README: all listed values are machine-learned estimates of what the stated method would give and should not be cited as calculations or measurements. Some random noise has been added.

With exchange and correlation described by ML-DFT-HSE06, the binding energy (neutral pair from neutral constituents, energy cost of separating the pair) for an interstitial aluminum atom adjacent to an interstitial hafnium atom in Ge is about 1.2 eV.
For interstitial Nb at the antimony/germanium(001) interface (remark: an idealized interface), the ML-DFT-r2SCAN interfacial segregation energy (energy at the preferred interface site, taking the semiconductor interior as zero) is -2.0 eV.
The ML-DFT-HSE06 data give the capture energy (drop in energy on adding one neutral interstitial to the neutral cluster) for one vanadium atom in an interstitial position held at a vacancy decorated with four Be on adjacent substitutional sites in diamond cubic Si as 2.3 eV.
If you need the relaxed work of separation for an overlayer of tungsten(110) on tantalum nitride (001) (rock salt type) with 4.2 Zr atoms per square nanometre at the buried interface (remark: not checked against measurements), ML-DFT-r2SCAN gives 2.00 J m⁻².
What does ML-DFT-HSE06 give for the binding energy (positive if they attract) (between neutral defects) of Bi on Cd's site next to H on Te's site in zinc-blende CdTe (F-43m)? 1.6 eV.
Evaluating the relaxed work of separation (cost per unit area of detaching the film, with the impurity on the more favourable face) for titanium nitride (001) on CrB-type vanadium monoboride (101) with 7.4e14 Cl atoms per square centimetre where the two meet (remark: not checked against measurements) with ML-DFT-r2SCAN gives 0.4 J m⁻².
